Learned estimates of DFT results for real and hypothetical materials (not first-principles results):

| crystal | method | remark | effective work function (EWF) [eV] |
|---|---|---|---|
| NbHf on amorphous Al2O3 | ML-r²SCAN | a learned potential made the glass; this method failed a lab check | 3.73 |